Within ML-r²SCAN+rVV10, Cd4MnFe4Al6S20 (I-42m, no. 121) (evaluated at temperature T = 300 K) is found to have a frequency ω at which the normalized cumulative κL reaches 90% of 85 cm⁻¹. Within ML-r²SCAN+U, Mn3FePbO6 (Aea2, no. 41) (evaluated at temperature T = 300 K) is found to have a frequency ω at which the normalized cumulative κL reaches 90% of 247 cm⁻¹. Sr3MgZrZn2O8 (R-3m, no. 166) (evaluated at temperature T = 300 K) was studied in ML-DFT-r2SCAN, where its frequency ω at which the normalized cumulative κL reaches 90% equals 268 cm⁻¹. Within ML-DFT-r2SCAN, CuCaS2 (P3m1) (at 300 K) is found to have a frequency ω at which the normalized cumulative κL reaches 90% of 121 cm⁻¹.